Approximate values: calculated results with some random noise added.

Note that the approximate HSE06 hybrid DFT binding energy (positive if they attract) (between neutral defects) for an oxygen atom occupying an arsenic lattice site paired with a silicon atom occupying an aluminum lattice site (O_As–Si_Al) in AlAs is 1.73 eV.
In this work, the binding energy (positive if they attract) (between neutral defects) for a boron atom occupying a silicon lattice site paired with a scandium atom occupying a silicon lattice site (B_Si–Sc_Si) in 4H-SiC (P6_3mc) at the approximate HSE06 hybrid DFT level is about 1.20 eV.
What does approximate HSE06 hybrid DFT give for the binding energy (positive if they attract) (between neutral defects) of a carbon atom occupying an oxygen lattice site paired with a lanthanum atom occupying a hafnium lattice site (C_O–La_Hf) in polar orthorhombic HfO2 (Pca2_1)? about 3.50 eV.
Approximate r2SCAN meta-GGA | the Ti(Ag) alloy at 750 K | segregation energy at the deepest site | -0.52 eV
Q: What is the approximate r2SCAN meta-GGA upper bound on the migration barrier (in all three dimensions) for interstitial beryllium (Be_i) diffusion in polar orthorhombic HfO2 (Pca2_1, q = +2)? A: about 3.27 eV.
As for interstitial platinum (Pt_i) diffusion in tetragonal SrTiO3 (I4/mcm, q = +2), the migration barrier (in all three dimensions) with approximate HSE06 hybrid DFT comes out at about 3.71 eV.
The unrelaxed work of separation obtained with approximate r2SCAN+rVV10 for MoTe2 monolayer contacted by 1T-TaS2 is about 0.58 J/m².
For Mg migration by the vacancy mechanism in AlN (P63mc, wurtzite, on Al's site, paired with a vacancy of Al, charge -4) (remark: The guest and the vacancy have formal charges of one sign, so they may repel, and be kept together only by the definition), we find the approximate HSE06 hybrid DFT top of the highest hop in which the guest moves to be 1.7 eV.
The metastable transition level below conduction band (-1/-2) for an aluminum atom occupying a hafnium lattice site paired with a gallium atom occupying a hafnium lattice site (Al_Hf–Ga_Hf) in HfZrO4 (Pc, chemically ordered alloy), according to approximate HSE06 hybrid DFT, is about 4.08 eV.
[approximate PBE0] The transition level above valence band (+5/+4) for a carbon atom occupying an oxygen lattice site (C_O) in β-Ga2O3 (remark: C_O(+5) may not be converged) is about 1.37 eV.
For Ag migration by the vacancy mechanism in Cu (Fm-3m, fcc, on Cu's site, paired with a vacancy of Cu), approximate r2SCAN meta-GGA gives the solute-vacancy binding energy (positive if they attract) as 0.1 eV.
For cubic GaAs(110) on a triclinic Te3SeO8(001) substrate, we find the approximate r2SCAN+rVV10 with HSE06 band edges valence offset (film less substrate) to be 1.70 eV.
The entry for trigonal BaMg2As2(0001) on a tetragonal NiF2(100) substrate records the approximate r2SCAN+rVV10 with HSE06 band edges valence offset (film less substrate) as 3.37 eV.
In approximate HSE06 with spin–orbit coupling, the electron barrier from the first layer into the second associated with the junction between InxAl1−xAs (x = 0.625) and GaSb on GaSb(001) is 0.59 eV.
Approximate r2SCAN meta-GGA top of the highest hop in which the guest moves for vacancy-assisted diffusion of substitutional molybdenum on nickel sites in orthorhombic NiSi (Pnma): about 1.62 eV.
Checked the approximate HSE06 with spin–orbit coupling electron barrier from the first layer into the second for the junction between ZnxCd1−xS (x = 0.5625) and ZnSe on ZnSe(001) and got 0.29 eV.
For a bilayer with WSe2 on top of PtSe2, the electron barrier from the lower sheet into the upper expected from approximate r2SCAN+rVV10 with HSE06 band edges is 0.4 eV.
